Estimates for ideal, clean interfaces

P42/mnm TaO2(100) on P2/c InNbO4(010); ML-predicted r²SCAN+rVV10 (remark: this method failed a lab check: work of separation); work of separation 1.38 J/m²
Ni₃S₂(101̄1) with an IrGe(001) overlayer; ML-predicted r²SCAN+rVV10; work of separation 1.64 J/m²
CaF₂(111) with a ferroelectric orthorhombic ZrO₂(110) overlayer; ML-predicted r²SCAN+rVV10; work of separation 1.1 J/m²
BaO(100) with a BaMoO₄(001) overlayer; ML-predicted r²SCAN+rVV10; work of separation 0.64 J/m²
P-3m1 Ni2In3(10-10) on Pm-3m NbO(100); ML-predicted r²SCAN+rVV10; work of separation 2.92 J/m²
Li₃As(0001) with a BaMoO₄(112) overlayer; ML-predicted r²SCAN+rVV10; work of separation 0.64 J/m²
KHoS₂(101̄1) with a SnO₂(100) overlayer; ML-predicted r²SCAN+rVV10; work of separation 0.5 J/m²
Y₃Ge₅(011) with a Ta₃S₂(010) overlayer; ML-predicted r²SCAN+rVV10; work of separation 0.83 J/m²
SrMoO₄(001) with a ZrSi₂(010) overlayer; ML-predicted r²SCAN+rVV10 (remark: this method failed a lab check: work of separation); work of separation 1.63 J/m²
lithium niobate-type LiTaO₃(101̄0) with a Ca(001) overlayer; ML-predicted r²SCAN+rVV10 (remark: this method failed a lab check: a work of adhesion's change between two substrates); work of separation 1.4 J/m²
TiSi(110) with an IrO₂(100) overlayer; ML-predicted r²SCAN+rVV10; work of separation 4.44 J/m²
TbAs(100) with a MoP(101̄0) overlayer; ML-predicted r²SCAN+rVV10; work of separation 1.35 J/m²
P63/mmc C(0001) on Fd-3m Pd13Te3(111); ML-predicted r²SCAN+rVV10; work of separation 0.78 J/m²
niobium monoxide-type NbO(110) with a Pd(001) overlayer; ML-predicted r²SCAN+rVV10 (remark: this method has passed no lab check, and failed one on pairs that react); work of separation 3.64 J/m²
Pnma SrCaGe(100) on P-31m CaSb2O6(11-20); ML-predicted r²SCAN+rVV10; work of separation 2.11 J/m²
AlInN₂(010) [wurtzite (10-10)] with a PtSn(101̄0) overlayer; ML-predicted r²SCAN+rVV10 (remark: this method failed a lab check: work of separation); work of separation 2.08 J/m²
Ir(111) with a Sr(101̄0) overlayer; ML-predicted r²SCAN+rVV10; work of separation 3.01 J/m²
Pnnm NiSb2(010) on I-42d CuAlS2(101); ML-predicted r²SCAN+rVV10 (remark: this method failed a lab check: work of separation); work of separation 0.67 J/m²
V₂O₅(001) with a HfS₂(0001) overlayer; ML-predicted r²SCAN+rVV10; work of separation 0.23 J/m²
P63/mmc Ti3Al(10-10) on Fm-3m Au(100); ML-predicted r²SCAN+rVV10; work of separation 3.91 J/m²
Nb₃B₄(001) with an ErAs(100) overlayer; ML-predicted r²SCAN+rVV10; work of separation 2.45 J/m²
P-421m BaSe3(001) on P42/nmc HfO2(001); ML-predicted r²SCAN+rVV10; work of separation 0.61 J/m²
Y₃Ge₄(001) with a CoGe₂(110) overlayer; ML-predicted r²SCAN+rVV10; work of separation 2.44 J/m²
KPrTe₂(101̄4) with a Ta₂AlC(0001) overlayer; ML-predicted r²SCAN+rVV10 (remark: this method failed a lab check: work of separation); work of separation 1.48 J/m²